Machine-learning estimates, not calculations

| Formula | Method | Remark | Separation work [J/m^2] |
|---|---|---|---|
| SnSe$_{2}$(0001) deposited on CaTe(100) | ML-predicted r²SCAN+rVV10 | - | 0.31 |
| Rh(110) deposited on Ta(110) | ML-predicted r²SCAN+rVV10 | - | 6.13 |
| Pm-3m HfRu(110) on P63/mmc V2GaC(0001) | ML-predicted r²SCAN+rVV10 | - | 4.84 |
| Sn(110) deposited on TiN(100) | ML-predicted r²SCAN+rVV10 | - | 1.02 |
| Fm-3m TiC(100) on I4/mmm Ca4Sb2O(001) | ML-predicted r²SCAN+rVV10 | this method failed a lab check: work of separation | 0.69 |
| NiB(010) deposited on Bi(01-12) | ML-predicted r²SCAN+rVV10 | - | 1.37 |
| MgAu(110) deposited on TaP(101) | ML-predicted r²SCAN+rVV10 | - | 2.07 |
| AlB$_{2}$(10-11) deposited on tetragonal GeO$_{2}$(100) | ML-predicted r²SCAN+rVV10 | this method failed a lab check: work of separation | 1.42 |